These calculated values have been blurred a little, so none is exact

bulk 2H-MoS2, first-neighbour pair formed by the S vacancy and Re occupying one Mo site by approximate HSE06 → ε(+1/0) − E_V -0.33 eV
α-Al2O3 [R-3c], first-neighbour pair formed by the C_Al substitutional defect and the N-on-O substitution by approximate HSE06 (remark: C_Al–N_O(-4) has rearranged away from the named sites; C_Al–N_O(-4) may not be converged; the host may rearrange around C_Al–N_O(-4)) → -3/-4 level relative to the VBM 7.49 eV
tetragonal SrTiO3, Al_Ti-La_Sr complex by approximate HSE06 (remark: sensitive to the host's soft mode; the perfect host can distort, which the reference lacks) → transition level above valence band (+2/0) 0.09 eV
2H-WSe2 [P63/mmc], W vacancy by approximate HSE06 (remark: at or just beyond a band edge in HSE06) → (+1/0) level measured from the valence band maximum -0.57 eV
monoclinic HfO2, La occupying one Hf site with N occupying one O site as its nearest neighbour by approximate HSE06 (remark: La_Hf–N_O(+5) may not be converged; La_Hf–N_O(+4) may not be converged; the host may rearrange around La_Hf–N_O(+4)) → transition level above valence band (+5/+4) 0.55 eV
rutile SnO2, nearest-neighbor pair of a H_i interstitial and a N atom occupying an O site by approximate HSE06 → +1/0 charge-state transition energy above the VBM 0.93 eV
InGaZnO4 [P2/m], In vacancy directly beside Sn occupying one In site, an ordered alloy by approximate HSE06 (remark: Sn_In–v_In(+2) can rearrange into a lower defect; the host may rearrange around Sn_In–v_In(+2); a lower state of Sn_In–v_In(+2) may be missing; the host may rearrange around Sn_In–v_In(+1)) → ε(+2/+1) referenced to the valence band edge 0.88 eV
ZrSiO4 [I41/amd], Al_Si-V_O complex by approximate HSE06 → thermodynamic charge transition level (+1/0) from the valence band 4.13 eV
hafnon, HfSiO4, vacant O site directly beside one B atom in place of a host Si atom by approximate HSE06 → transition level above valence band (0/-1) 5.55 eV
cubic ZnTe, Cl at a Te site beside Al replacing a Zn atom by approximate HSE06 (remark: the host may rearrange around Al_Zn–Cl_Te(0); Al_Zn–Cl_Te can rearrange into a lower defect) → location of ε(+2/0) above the valence band edge 1.1 eV
wurtzite AlN, nearest-neighbour pair of Ge on the Al sublattice and the Ge-on-Al substitution by approximate HSE06 (remark: the host may rearrange around Ge_Al–Ge_Al(-2)) → thermodynamic 0/-2 level above the valence band 4.81 eV
quartz-type GeO2, P occupying one Ge site directly beside the N-on-O substitution by approximate HSE06 → ε(+2/+1) above the valence band maximum -0.33 eV
4H-carborundum [P6$_{3}$mc], Si-site Sc neighboring Si-site vanadium by approximate DFT-HSE06 → transition level above valence band (0/-1) 1.8 eV
alpha-quartz SiO2 [P3221], S on the O sublattice next to substitutional P on the Si site by approximate HSE06 → energy of the +2/+1 transition above the valence band top 0.13 eV
beta-Si3N4, O_N substitution next to a vacancy on the Si site by approximate HSE06 (remark: the host may rearrange around O_N–v_Si(+1); the host may rearrange around O_N–v_Si(0); O_N–v_Si can rearrange into a lower defect) → ε(+1/0) above the valence band maximum 0.35 eV
HfZrO4 [Pc], Al substituting for Zr paired with La substituting for Hf, an ordered alloy by approximate HSE06 (remark: the host may rearrange around Al_Zr–La_Hf(0)) → location of ε(0/-2) above the valence band edge 1.65 eV